Ti2NbC2 (C2/m) by ML-r2SCAN -> reflectivity at 650 nm 49 %
Sc6Ge3I5 (C2/m) by ML-r2SCAN+rVV10 -> lateral contraction ratio ν 0.22
BaCu6BiSb (P-3m1) by ML-r2SCAN -> ρ0λ product 24 ×10⁻¹⁶ Ω m²
Al6Au2Ga (C2/m) by ML-r2SCAN -> free-carrier plasma energy without interband screening 6.7 eV